Mg5Rh4Ag [P4/mmm] | ML-DFT (r2SCAN) | plasma frequency: 5.75 eV
Co2InSn [Fm-3m] | ML-DFT (r2SCAN) | plasma frequency: 4.96 eV
Y2Sc15Ni10Rh3 [P4/mmm, #123] | ML-DFT (r2SCAN) | plasma frequency: 3.93 eV
Fe3SiC [Cmcm, #63] | ML-DFT (r2SCAN) | plasma frequency: 2.27 eV
Bi2Pd3O8 [P63mc, #186] | ML-r²SCAN+U | plasma frequency: 0.90 eV
Hf4AgAu [P4/mmm] | ML-DFT (r2SCAN) | plasma frequency: 3.50 eV
Mg2Au5Al [Pbam, #55] | ML-r²SCAN, from the Fermi surface | mean plasma frequency: 7.01 eV
Sc2HfTaN4 [P2/m] | ML-DFT (r2SCAN) | plasma frequency: 6.38 eV
La2Rh3GeSi4 [P-4m2, #115] | ML-DFT (r2SCAN) | plasma frequency: 4.14 eV
Cu5Ni4Ag [P4/mmm, #123] | ML-DFT (r2SCAN) | plasma frequency: 5.47 eV
Ca2AgGa7 [P4mm, #99] | ML-DFT (r2SCAN) | plasma frequency: 4.79 eV
Ta4GeC3 [P63/mmc, #194] | ML-DFT (r2SCAN) | plasma frequency: 4.71 eV
Hg4PoTe3 [I-42m, #121] | ML-r²SCAN+rVV10 | plasma frequency: 0.41 eV
Ba2Zn3Sn4Ga [P-4m2, #115] | ML-DFT (r2SCAN) | plasma frequency: 4.48 eV
Mg8Al [P4/mmm, #123] | ML-DFT (r2SCAN) | plasma frequency: 7.25 eV
AlPt3 [Pm-3m, #221] | ML-DFT (r2SCAN) | plasma frequency: 5.00 eV
ZrTiCo2Pt5 [Cm] | ML-DFT (r2SCAN) | plasma frequency: 3.07 eV
Fe4Ni7Pd [P-1] | ML-DFT (r2SCAN) | plasma frequency: 5.60 eV
TiW2Ga6 [C222, #21] | ML-DFT (r2SCAN) | plasma frequency: 2.98 eV
Sc2ZrGaO [P4/mmm, #123] | ML-DFT (r2SCAN) | plasma frequency: 3.65 eV
Mg5In4Ga4 [I4/m, #87] | ML-DFT (r2SCAN) | plasma frequency: 6.00 eV
La2ZrIn [Fm-3m, #225] | ML-DFT (r2SCAN) | plasma frequency: 3.45 eV
Hf5Nb3 [C2/m, #12] | ML-DFT (r2SCAN) | plasma frequency: 3.98 eV
Y18Be2Os3C16 [P-4m2, #115] | ML-DFT (r2SCAN) | plasma frequency: 1.63 eV